Surrogate-model predictions

| crystal | theory | remark | work of separation per unit area [J/m2] |
|---|---|---|---|
| hexagonal LaSeF(10-10) with a zinc-blende ZnTe(110) overlayer | surrogate r²SCAN+rVV10 | - | 0.3 |
| orthorhombic CoGe2(110) with a trigonal Ta2C(01-11) overlayer | surrogate r²SCAN+rVV10 | - | 3.64 |
| orthorhombic BaAu2P4(001) with a cubic Ca(111) overlayer | surrogate r²SCAN+rVV10 | this method failed a lab check: work of separation | 2.46 |
| cubic LaB6(111) with a MAX-phase Ti2GaN(0001) overlayer | surrogate r²SCAN+rVV10 | - | 4.14 |
| Cc Cu2SnS3(010) on I-42d CuInS2(110) | surrogate r²SCAN+rVV10 | - | 1.33 |
| tetragonal ZrO2(100) with a monoclinic Pd7Se2(001) overlayer | surrogate r²SCAN+rVV10 | this method failed a lab check: work of separation | 0.95 |
| Fm-3m HoS(100) on P63/mmc CuS(0001) | surrogate r²SCAN+rVV10 | - | 1.96 |
| Im-3m Mo(111) on Fm-3m NbC(100) | surrogate r²SCAN+rVV10 | - | 3.14 |